Estimates for ideal, clean interfaces

1. Pm-3m LiTl(100) on Fm-3m LaTe(100): ML-estimated r²SCAN+rVV10 ideal work of separation (W_sep) 0.9 J/m2
2. Ta-terminated Ta2B(001)/K(110) interface: ML-estimated r²SCAN+rVV10 (remark: this method has passed no lab check, and failed one on pairs that react) separation work 1.14 J/m2
3. CoSi2(110) on top of ZrNi3(0001): ML-estimated r²SCAN+rVV10 ideal work of separation (W_sep) 4.07 J/m2
4. Ba2NF(10-14) on top of BaMg2As2(0001): ML-estimated r²SCAN+rVV10 ideal work of separation (W_sep) 1.04 J/m2
5. In(001) on top of NdCd(100): ML-estimated r²SCAN+rVV10 ideal work of separation (W_sep) 2 J/m2
6. TaP(101) on top of AuZn(110): ML-estimated r²SCAN+rVV10 ideal work of separation (W_sep) 2.37 J/m2
7. NbGe2(0001) on top of Se(10-10): ML-estimated r²SCAN+rVV10 (remark: this method failed a lab check: work of separation) ideal work of separation (W_sep) 1.67 J/m2
8. P6/mmm NbAu2(10-10) on P4/mmm Sr2Nb5O9(001): ML-estimated r²SCAN+rVV10 ideal work of separation (W_sep) 2.47 J/m2
9. Ag2SO4(001) on top of MnPS3(001): ML-estimated r²SCAN+rVV10 ideal work of separation (W_sep) 0.44 J/m2
10. Ni3N(10-11) on top of ScNiBi(110): ML-estimated r²SCAN+rVV10 (remark: this method failed a lab check: work of separation) ideal work of separation (W_sep) 2.95 J/m2
11. Nb3Au(111) on top of CoSi2(111): ML-estimated r²SCAN+rVV10 ideal work of separation (W_sep) 4.16 J/m2
12. Fm-3m LaTe(100) on Pnma Mg2SiO4(100): ML-estimated r²SCAN+rVV10 (remark: this method failed a lab check: work of separation) ideal work of separation (W_sep) 0.87 J/m2
13. Tc(10-10) on top of Ru(10-11): ML-estimated r²SCAN+rVV10 ideal work of separation (W_sep) 5.65 J/m2
14. R-3m KDyS2(10-14) on I4/mcm Ba3TiS5(001): ML-estimated r²SCAN+rVV10 ideal work of separation (W_sep) 0.66 J/m2
15. TiAl(101) on top of BaSnF6(01-12): ML-estimated r²SCAN+rVV10 (remark: this method failed a lab check: work of separation) ideal work of separation (W_sep) 1.73 J/m2
16. R-3m KHoS2(10-14) on P4mm PbTiO3(210): ML-estimated r²SCAN+rVV10 ideal work of separation (W_sep) 1.36 J/m2